Rough figures, taken from calculations and perturbed at random

We ran approximate HSE06 on the F_O-La_Hf pair in zircon-type HfSiO4 and found that its ε(+1/0) − E_V is -0.13 eV.

When the nearest-neighbour configuration of C on the Ge sublattice and one As atom in place of a host Ge atom in diamond-cubic Ge [Fd-3m] is calculated with approximate HSE06, the binding energy (positive if they attract) (As_Ge(+1) + C_Ge(0) + e⁻ → As_Ge–C_Ge(0)) is 0.06 eV.

When substitutional magnesium on the gallium sublattice paired with interstitial lithium in zinc-blende GaAs is calculated with approximate HSE06, the pair binding energy (Mg_Ga(-1) + Li_i(+1) → Mg_Ga–Li_i(0)) is 0.4 eV.

We ran approximate HSE06 on Sc on Si's site next to Sc on Si's site in 4H-SiC [P63mc] and found that its charge-neutral pair binding energy is 0.35 eV.

When substitutional tantalum on the hafnium sublattice next to the hafnium vacancy in HfZrO4 [Pc] (an ordered alloy) is calculated with approximate HSE06, the ε(-1/-3) above the valence band maximum is 2.21 eV.

When Sr on Zr's site next to Ta on Zr's site in monoclinic ZrO2 is calculated with approximate HSE06 (remark: the host may rearrange around Sr_Zr–Ta_Zr(+1); the host may rearrange around Sr_Zr(0)), the binding energy (positive if they attract) (Sr_Zr(0) + Ta_Zr(+1) → Sr_Zr–Ta_Zr(+1)) is 0.32 eV.

We ran approximate HSE06 on Mg occupying one Al site as a nearest neighbour of a single C atom replacing O in α-Al2O3 and found that its +2/+1 thermodynamic level (from VBM) is 3.05 eV.

We ran approximate HSE06 on F at a site normally held by O adjacent to substitutional S on the O site in monoclinic HfO2 [P21/c] (remark: F_O–S_O(+5) may not be converged; a level of F_O–S_O may be missing) and found that its energy of the +5/+3 transition above the valence band top is 1.34 eV.

We ran approximate HSE06 on the In vacancy next to the Mg_In substitutional defect in zinc-blende InP [F-43m] (remark: Mg_In–v_In(0) can rearrange into a lower defect; the host may rearrange around Mg_In–v_In(0); Mg_In–v_In can rearrange into a lower defect) and found that its transition level below conduction band (0/-3) is -0.35 eV.

When the nearest-neighbour configuration of the Ga_Si substitutional defect and one S atom in place of a host O atom in α-quartz SiO2 [P3221] is calculated with approximate HSE06, the neutral-state association energy is 2.35 eV.

We ran approximate HSE06 on the Sn_Ga-V_Ga complex in wurtzite GaN [P63mc] and found that its transition level above valence band (0/-1) is 1.55 eV.

When Ti migration by the interstitial mechanism in YF3 [Pnma] (orthorhombic, charge +4) is calculated with approximate HSE06, the long-range migration barrier (along [0 1 0]) is 0.92 eV.

We ran approximate HSE06 on the 1NN complex of one Re atom in place of a host Mo atom with N on the S sublattice in bulk 2H-MoS2 (remark: the donor level of Re_Mo is probably too deep) and found that its defect-pair binding energy for N_S(-1) + Re_Mo(+1) → N_S–Re_Mo(0) is 0.86 eV.

We ran approximate r2SCAN on the Cu interstitial [+1] in ZnTe (zinc-blende) and found that its rate-limiting migration barrier (in all three dimensions) is 0.31 eV.

When vacancy-mediated Cl_O (V_O partner) in charge state +3 in rutile GeO2 is calculated with approximate r2SCAN (remark: The guest and the vacancy have formal charges of one sign, so they may repel, and be kept together only by the definition), the migration enthalpy (in all three dimensions) is 2.04 eV.

We ran approximate HSE06 on C on B's site next to Si on B's site in hexagonal BN and found that its (0/-1) level measured from the valence band maximum is 4.63 eV.

When substitutional Ga on the Al sublattice next to a V_N vacancy in wurtzite AlN is calculated with approximate HSE06, the ε(+3/+2) referenced to the valence band edge is 1.01 eV.

When the nearest-neighbour pair of substitutional Zr on the Ga site and Zr at a site normally held by Ga in beta-Ga2O3 [C2/m] is calculated with approximate HSE06, the binding energy (positive if they attract) (Zr_Ga(+1) + Zr_Ga(+1) → Zr_Ga–Zr_Ga(+2)) is -0.51 eV.

When interstitial Mn atoms in the +1 charge state in GaSb [F-43m] (zinc-blende, unpaired electrons: 4) is calculated with approximate HSE06, the rate-limiting migration barrier (in all three dimensions) is 0.57 eV.

We ran approximate HSE06 on interstitial Hf atoms [+1] in SiGe, ordered as zinc blende (the real alloy is random) (unpaired electrons: 3) (remark: If the spin changes on the way, to 1 unpaired electrons, the barrier in r2SCAN could be as low as 1.88 eV; If the spin changes on the way, to 1 unpaired electrons, the barrier in HSE06 could be as low as 1.95 eV) and found that its migration barrier (in all three dimensions) is 2.03 eV.

When the nearest-neighbour configuration of a single O vacancy and Ga at a site normally held by Sn in romarchite (SnO) is calculated with approximate HSE06, the binding energy evaluated at mid-gap is 0.94 eV.

We ran approximate HSE06 on Si_La + V_La complex with charge -2 in hexagonal La2O3 (remark: The lowest form's or the saddle's largest moves, in the smaller cell and then in HSE06, add up to over 0.8 Å, so HSE06's value is less sure) and found that its migration barrier (within the (0 0 1) plane) is 1.91 eV.

We ran approximate HSE06 on Ga on Mg's site next to N on O's site in MgO [Fm-3m] (remark: Ga_Mg–N_O(+4) may not be converged) and found that its stabilization energy of the pair in Ga_Mg(+1) + N_O(+3) → Ga_Mg–N_O(+4) is -0.6 eV.

We ran approximate r2SCAN on Zr on interstitial sites carrying total charge +2 in Cu2O (cuprite) (remark: r2SCAN's barrier changed by -0.39 eV from the smaller supercell to the larger, so it may not be converged in the cell's size; In r2SCAN another form that isn't compact lies up to 0.2 eV below the one that the barrier counts from; The lowest form's or the saddle's largest moves, in the smaller cell and then in HSE06, add up to over 0.8 Å, so HSE06's value is less sure; At the highest saddle the closed shell isn't the lowest electronic state) and found that its rate-limiting migration barrier (in all three dimensions) is 0.66 eV.